Surrogate-model predictions

When Al on Hf's site next to Ca on Hf's site in HfZrO4 (space group Pc) (an ordered alloy) is calculated with estimated HSE06, the binding energy (positive if they attract) (Al_Hf(-1) + Ca_Hf(-2) → Al_Hf–Ca_Hf(-3)) is -0.06 eV.
We ran ML-predicted HSE06 on a tantalum-on-germanium substitution adjacent to a magnesium-on-germanium substitution (TaGe–MgGe) in rutile germanium dioxide (space group P4_2/mnm) and found that its binding energy (positive if they attract) (Mg_Ge(-2) + Ta_Ge(+1) → Mg_Ge–Ta_Ge(-1)) is 1.15 eV.
We ran ML-estimated HSE06 on a magnesium-on-aluminum substitution adjacent to a chlorine-on-nitrogen substitution (MgAl–ClN) in AlN (aluminum nitride) and found that its binding energy (positive if they attract) (Cl_N(0) + Mg_Al(-1) → Cl_N–Mg_Al(-1)) is 0.54 eV.
When interstitial fluorine adjacent to a substitutional phosphorus dopant (F_i–P_C) in cubic diamond (carbon) is calculated with ML-predicted HSE06, the binding energy (positive if they attract) (P_C(+1) + F_i(-1) → P_C–F_i(0)) is 0.97 eV.
When an oxygen self-interstitial adjacent to a beryllium-on-yttrium substitution (O_i–Be_Y) in cubic yttrium oxide is calculated with ML-estimated HSE06, the binding energy (positive if they attract) (Fermi level at the conduction band's bottom) is -0.43 eV.
We ran surrogate HSE06 on a silicon-on-fluorine substitution adjacent to an indium-on-calcium substitution (SiF–InCa) in fluorite calcium fluoride and found that its binding energy (positive if they attract) (between neutral defects) is 4.76 eV.
When Se on O's site next to a vacancy of Hf in monoclinic HfO2 (space group P21/c) is calculated with ML-predicted HSE06, the binding energy (positive if they attract) (between neutral defects) is 5.86 eV.
We ran ML-predicted HSE06 on a gallium self-interstitial adjacent to an yttrium-on-gallium substitution (Ga_i–Y_Ga) in GaN (gallium nitride) and found that its binding energy (positive if they attract) (Y_Ga(0) + Ga_i(+3) → Y_Ga–Ga_i(+3)) is 1 eV.
When a nickel-on-zirconium substitution adjacent to a magnesium-on-zirconium substitution (NiZr–MgZr) in monoclinic zirconia is calculated with ML-predicted HSE06, the binding energy (positive if they attract) (Mg_Zr(-2) + Ni_Zr(0) → Mg_Zr–Ni_Zr(-2)) is 0.48 eV.
We ran ML-estimated HSE06 on a chlorine-on-carbon substitution adjacent to a silver-on-silicon substitution (ClC–AgSi) in 4H-silicon carbide and found that its binding energy (positive if they attract) (between neutral defects) is 6.05 eV.
When interstitial iron adjacent to an antimony-on-tin substitution (Fe_i–Sb_Sn) in rutile tin dioxide is calculated with surrogate HSE06, the binding energy (positive if they attract) (Fermi level at the conduction band's bottom) is 0.05 eV.
We ran ML-HSE06 on oxygen on the silicon site adjacent to a silver-on-silicon substitution (OSi–AgSi) in Si2N2O (disilicon dinitride oxide) (space group Cmc2_1) and found that its binding energy (positive if they attract) (Ag_Si(-3) + O_Si(0) → Ag_Si–O_Si(-3)) is 1.31 eV.
When F on S's site next to Nb on Mo's site in 2H-MoS2 (space group P63/mmc) is calculated with surrogate HSE06, the binding energy (positive if they attract) (Fermi level at the conduction band's bottom) is 0.19 eV.
When interstitial lithium adjacent to a lutetium-on-silicon substitution (Li_i–Lu_Si) in beta-silicon nitride (space group P6_3/m) is calculated with surrogate HSE06, the binding energy (positive if they attract) (Fermi level at mid-gap) is 0.97 eV.
When interstitial hydrogen adjacent to a silicon-on-oxygen substitution (H_i–Si_O) in monoclinic gallium oxide is calculated with surrogate HSE06, the binding energy (positive if they attract) (Si_O(+2) + H_i(+1) → Si_O–H_i(+3)) is -0.12 eV.
We ran ML-predicted HSE06 on interstitial Cu next to interstitial Li in α-quartz SiO2 (space group P3221) and found that its binding energy (positive if they attract) (Fermi level at mid-gap) is -0.99 eV.
We ran ML-estimated HSE06 on interstitial cobalt adjacent to a substitutional palladium dopant (Co_i–Pd_Si) in Si (silicon) and found that its binding energy (positive if they attract) (Pd_Si(-1) + Co_i(0) → Pd_Si–Co_i(-1)) is 1.17 eV.
We ran ML-estimated HSE06 on a lanthanum-on-zinc substitution adjacent to a fluorine-on-oxygen substitution (LaZn–FO) in ZnO (zinc oxide) and found that its binding energy (positive if they attract) (F_O(+1) + La_Zn(+1) → F_O–La_Zn(+2)) is -0.45 eV.
When a tungsten-on-gallium substitution adjacent to a phosphorus-on-arsenic substitution (WGa–PAs) in GaAs (gallium arsenide) is calculated with ML-HSE06, the binding energy (positive if they attract) (P_As(0) + W_Ga(-1) → P_As–W_Ga(-1)) is 0.28 eV.
We ran ML-HSE06 on a scandium-on-zinc substitution adjacent to a chlorine-on-tellurium substitution (ScZn–ClTe) in ZnTe (zinc telluride) and found that its binding energy (positive if they attract) (Cl_Te(-1) + Sc_Zn(0) → Cl_Te–Sc_Zn(-1)) is 0.82 eV.
When Ca on B's site next to W on B's site in cubic BAs (space group F-43m) is calculated with ML-predicted HSE06, the binding energy (positive if they attract) (Ca_B(0) + W_B(+2) → Ca_B–W_B(+2)) is 1.07 eV.
We ran ML-estimated HSE06 on Sc on Mg's site next to interstitial Fe in MgO (space group Fm-3m) and found that its binding energy (positive if they attract) (Sc_Mg(+1) + Fe_i(+1) → Sc_Mg–Fe_i(+2)) is -0.44 eV.
We ran ML-HSE06 on a missing silicon atom adjacent to a selenium-on-germanium substitution (VSi–SeGe) in zincblende Si0.5Ge0.5 (ordered mixed crystal) and found that its binding energy (positive if they attract) (Se_Ge(0) + v_Si(-2) → Se_Ge–v_Si(-2)) is 2.65 eV.
When a calcium-on-lanthanum substitution adjacent to a calcium-on-lanthanum substitution (CaLa–CaLa) in hexagonal lanthanum oxide (space group P-3m1) is calculated with ML-HSE06, the binding energy (positive if they attract) (between neutral defects) is 0.62 eV.